Estimates from a network trained on simulations for known or invented materials (not first-principles results).

Calculations on Cs2La2HfTe6 in C2/m with ML-r²SCAN+rVV10 yield a hole eff. mass of 0.60 m₀.

With ML-r²SCAN+rVV10, we obtain for a-La0.36Mg0.33Si0.31O0.824N0.444 (remark: a learned potential made the glass) a density of 4.55 g/cm^3.

With ML-r2SCAN, we obtain for Co66Ni29Ti5 metallic glass (at.%) (remark: a learned potential made the glass) a ΔE_form of 0.05 eV atom⁻¹.

With ML-r2SCAN, we obtain for PtTiO4 in Pmn2_1 (temperature: 300) an isotropic average of the lattice thermal conductivity tensor at 300 K without isotopic disorder (phonon Boltzmann equation, r2SCAN meta-GGA) of 15.9 W m⁻¹ K⁻¹.

Calculations on ZrTa3Mo3W9 in R-3m with ML-r2SCAN yield a bulk resistivity at room temperature of 7.7 uOhm cm.

With ML-r²SCAN+U+rVV10, we obtain for MgMoO4 in Cmcm an estimated energy band gap of 4.31 eV.

With an ML model of the study of a defect (r²SCAN, against HSE06's band edges), we obtain for Cl(i) in PdS in P4_2/m (remark: further charges may be stable) a mid-gap defect formation energy in the most favourable chemical-potential limit of 2.12 eV.

Calculations on the junction between YInO3 and SrZrO3 (substrate: LaInO3(001)) with an ML model of a dielectric-dependent hybrid with spin–orbit coupling (remark: this method failed a lab check) yield a conduction band offset ΔE_c (positive if lower in YInO3) of 0.64 eV.

With ML-r2SCAN, we obtain for a dilute As solute in Mn in Im-3m a solution energy referenced to the solute's elemental chemical potential of -0.39 eV.

With ML-r2SCAN, we obtain for a-Hf0.72Si0.28O1.581N0.279 (remark: a learned potential made the glass) a total dielectric constant (electronic + ionic) of 15.2.

Calculations on amorphous C81Ni19 oxide with ML-r²SCAN with HSE06's shift (remark: a learned potential made the glass; this method failed a lab check) yield an estimated Tauc bandgap E_g of 5.43 eV.

Calculations on CuIrTe2 in P-3m1 with ML-r2SCAN yield a bulk modulus K of 106 GPa.

With ML-r²SCAN+rVV10 with HSE06 band edges, we obtain for monolayer SnSe on Cu(110) (remark: this method failed a lab check) an electron Schottky barrier of 0.56 eV.

With ML-r2SCAN, we obtain for MnIr3Ga2 in Cmmm an estimated energy band gap of 0.00 eV.

With ML-r²SCAN+rVV10 with HSE06 band edges, we obtain for rhombohedral Sb2Te2Se(0001) on an orthorhombic ScAlN2(010) [wurtzite (10-10)] substrate a valence band offset ΔE_v (positive if lower in ScAlN2) of 0.63 eV.

Calculations on Zn2Ni2Al6Si3 in I4mm with ML-r2SCAN yield an E_form of -0.17 eV atom⁻¹.

Calculations on CuGeF6 in P-1 with ML-r²SCAN+rVV10 yield an estimated energy band gap of 1.23 eV.

With ML-r2SCAN, we obtain for Ho5Pt4 in Pnma (remark: 4f levels left out) an estimated energy band gap of 0.00 eV.

Calculations on Au3Zn on ZnO(000-1) with ML-r²SCAN with HSE06 band edges (remark: this method failed a lab check) yield an electron Schottky barrier of 0.36 eV.

With ML-r2SCAN, we obtain for a (331)-oriented Ba2CaTiO6 surface in Fm-3m a surface energy of 0.77 J/m^2.

Calculations on a (311)-oriented Na6OSI2 surface in Fm-3m (from the bulk band edges) with ML-r2SCAN yield an ionization potential of 4.41 eV.

Calculations on hexagonal RhTe(10-10)/tetragonal CuGaS2(101), fit 2 with ML-r²SCAN+rVV10 (remark: this method failed a lab check) yield a W_sep of 0.59 J/m^2.

Calculations on Mg2SiO4 in R-3 with ML-r2SCAN yield an average linear thermal expansivity at T = 300 K of 0.9 ppm/°C.

With ML-r²SCAN+rVV10 with HSE06 band edges, we obtain for CuPd(110) on BaO(001) (rock salt structure) an electron Schottky barrier of 1.80 eV.

With ML-HSE06, we obtain for a (112)-oriented CsIn3As2S2 surface in P-4m2 (from the bulk band edges) an ionization potential of 5.16 eV.

Calculations on Ca2La3Y3Be4O15 in P-1 with ML-r2SCAN (remark: without LO-TO splitting) yield an ω_max(Γ) of 853 cm-1.

With ML-r2SCAN, we obtain for Na9Pt4 in P6_3/mmc an E_form of -0.15 eV atom⁻¹.

With ML-r2SCAN, we obtain for Cs4Sr3H10 in I4/mmm a hole eff. mass of 1.34 m₀.

With ML-r2SCAN, we obtain for Zr4InC3 in P6_3/mmc an E_form of -0.95 eV atom⁻¹.

With ML-HSE06 with spin–orbit coupling, we obtain for the junction between In0.125Al0.125Ga0.75N and GaN (substrate: ZnO(10−10)) (remark: this method failed a lab check) a conduction band offset ΔE_c (positive if lower in In0.125Al0.125Ga0.75N) of 0.16 eV.

Calculations on a (111)-oriented ErNi3Si surface in I4mm with ML-RPBE yield a RPBE adsorption energy of H of -0.64 eV.

With ML-r2SCAN, we obtain for the (310) surface of PbSi31 in I-43m a surface energy of 1.43 J/m^2.